Au (001)–NiGe (111) interface / ML-r2SCAN+rVV10 (remark: this method failed a lab check) / W<sub>sep</sub> 2.3 J m⁻²
Ta (110)–BaO-terminated BaTiO<sub>3</sub> (001) interface / ML-r2SCAN+rVV10 (remark: this method failed a lab check) / W<sub>sep</sub> 1.2 J m⁻²
Cr(110) on NaTaO3(010) (orthorhombic perovskite structure) / ML-r2SCAN+rVV10 (remark: this method failed a lab check) / W<sub>sep</sub> 0.9 J m⁻²
Ru (0001)–NaTaO<sub>3</sub> (001) interface / ML-r2SCAN+rVV10 (remark: this method failed a lab check) / W<sub>sep</sub> 1.3 J m⁻²
Zn(0001) on TaC(001) (rock salt structure) / ML-r2SCAN+rVV10 (remark: this method failed a lab check) / W<sub>sep</sub> 1.3 J m⁻²
Mo (110)–Pb-terminated PbTiO<sub>3</sub> (100) interface / ML-r2SCAN+rVV10 (remark: this method failed a lab check) / W<sub>sep</sub> 1.3 J m⁻²
Tl (0001)–YSi (111) interface / ML-r2SCAN+rVV10 (remark: this method failed a lab check) / W<sub>sep</sub> 1.1 J m⁻²
CuAu(101) on Mo-ended Mo3Si(110) (A15 structure) / ML-r2SCAN+rVV10 (remark: this method failed a lab check) / W<sub>sep</sub> 3.5 J m⁻²
Ti (0001)–Ta<sub>2</sub>C (0001) interface / ML-r2SCAN+rVV10 (remark: this method failed a lab check) / W<sub>sep</sub> 5.1 J m⁻²
Ti (0001)–TaN-terminated Ta<sub>2</sub>N (11−21) interface / ML-r2SCAN+rVV10 (remark: this method failed a lab check) / W<sub>sep</sub> 4.6 J m⁻²
In (101)–Al-terminated Ti<sub>2</sub>AlN (0001) interface / ML-r2SCAN+rVV10 (remark: this method failed a lab check) / W<sub>sep</sub> 1.5 J m⁻²
Ir (111)–corundum-structured In<sub>2</sub>O<sub>3</sub> (11−20) interface / ML-r2SCAN+rVV10 (remark: this method failed a lab check) / W<sub>sep</sub> 1.8 J m⁻²
Os (0001)–ThO<sub>2</sub> (111) interface / ML-r2SCAN+rVV10 (remark: this method failed a lab check) / W<sub>sep</sub> 1.3 J m⁻²
Ba (110)–TiAl-terminated Ti<sub>3</sub>AlC (001) interface / ML-r2SCAN+rVV10 (remark: this method failed a lab check) / W<sub>sep</sub> 1.4 J m⁻²
Pt (001)–Al-terminated Ti<sub>2</sub>AlN (0001) interface / ML-r2SCAN+rVV10 (remark: this method failed a lab check) / W<sub>sep</sub> 5.4 J m⁻²
Al3Sc(111) on ZrO2-ended BaZrO3(001) (cubic perovskite structure) / ML-r2SCAN+rVV10 (remark: this method failed a lab check) / W<sub>sep</sub> 1.1 J m⁻²